Calculated results with some random noise added

crystal  symmetry  system  theory  result
monoclinic HfO₂  P2₁/c  Y_Hf-Si_Hf  approximate HSE06 hybrid DFT  binding energy Eb for neutral pair from neutral constituents (isolated defects minus complex) 0.53 eV
4H-SiC  -  Sc_Si-Cl_C  approximate HSE06 hybrid DFT  binding energy Eb for (Cl_C-Sc_Si)¹⁺ formed from Cl_C²⁺ + Sc_Si¹⁻ (isolated defects minus complex) 1.71 eV